Values estimated by a neural network:

At the ML-r2SCAN level, BeNb on amorphous Al2O3 with 4.5 O/nm² between them (remark: a learned potential made the glass; this method failed a lab check) shows a WF_eff of 4.02 eV.
According to ML-r2SCAN, a-Al₂O₃ covered by largely disordered La₃Mo, with 4.5 interfacial O atoms per nm² (remark: a learned potential made the glass; this method failed a lab check) has a WF_eff of 3.00 eV.
According to ML-r2SCAN, a-Al₂O₃ covered by largely disordered Tl₃Ta (remark: a learned potential made the glass; this method failed a lab check) has a WF_eff of 3.85 eV.
According to ML-r2SCAN, SbZr on amorphous Al2O3 with 2 O/nm² between them (remark: a learned potential made the glass; this method failed a lab check) has a WF_eff of 4.06 eV.